Surrogate-model predictions

surrogate r²SCAN+rVV10 gives Sr(10-10) (P6₃/mmc) deposited on Mo₂N(001) (I4₁/amd) an interfacial work of separation of 1.72 J m⁻².